Approximate values: calculated results with some random noise added.

Note on B migration by the vacancy mechanism in CoSi2 (Fm-3m, fluorite-type, on Si's site, paired with a vacancy of Si): top of the highest hop in which the guest moves with approximate r2SCAN is 1.49 eV.
Here the top of the highest hop in which the guest moves for As migration by the vacancy mechanism in TaN (P-6m2, WC-type, on N's site, paired with a vacancy of N) is given by approximate r2SCAN as about 4.26 eV.
We consider vanadium migration by the vacancy mechanism in Ag (Fm-3m, fcc, on Ag's site, paired with a vacancy of Ag), for which the approximate r2SCAN top of the highest hop in which the guest moves is 1.0 eV.
Property: top of the highest hop in which the guest moves; system: migration of the Ru_Ta–V_Ta pair in rock salt tantalum carbide (Fm-3m) (remark: The lowest form has the vacancy as far from the guest as the definition allows, so they may repel, and be kept together only by the definition); approximate r2SCAN value: 2.92 eV.
The top of the highest hop in which the guest moves for migration of the Ge_C–V_C pair in diamond-cubic carbon (Fd-3m, doubly negative), according to approximate r2SCAN, is 7.75 eV.
For migration of the O_Ge–V_Ge pair in Ge (germanium) (net charge 0) (remark: At the lowest form or the saddle a carrier is only weakly bound, and spreads over much of the supercell), we find the approximate r2SCAN top of the highest hop in which the guest moves to be 1.01 eV.
